Machine-learning estimates, not calculations

IrO2(100) (P42/mnm) covered by LuRh2(111) (Fd-3m)
functional: ML-predicted r²SCAN+rVV10
work of separation W_sep: 5.28 J m-2

Pt(001) on V-ended V3Si(111) (A15 structure)
functional: ML-predicted r²SCAN+rVV10
remark: this method has passed no lab check, and failed one on pairs that react
work of separation W_sep: 5.65 J m-2

LiPb(11-20) (R-3m) covered by Cr3C2(001) (Pnma)
functional: ML-predicted r²SCAN+rVV10
work of separation W_sep: 2.15 J m-2

PaIr3(111) (Pm-3m) covered by Nb4N5(001) (I4/m)
functional: ML-predicted r²SCAN+rVV10
work of separation W_sep: 2.74 J m-2

interface between Ce(001) and YOF(0001)
functional: ML-predicted r²SCAN+rVV10
remark: this method failed a lab check: a work of adhesion's change between two substrates
work of separation W_sep: 0.77 J m-2

La3TaO7(110) (Cmcm) covered by Pt2Si3(0001) (P63/mmc)
functional: ML-predicted r²SCAN+rVV10
remark: this method failed a lab check: work of separation
work of separation W_sep: 1.89 J m-2

Fm-3m Rh(100) on Fm-3m CoSi2(110)
functional: ML-predicted r²SCAN+rVV10
work of separation W_sep: 4.83 J m-2

LuRh2(110) (Fd-3m) covered by NbGa3(112) (I4/mmm)
functional: ML-predicted r²SCAN+rVV10
work of separation W_sep: 3.43 J m-2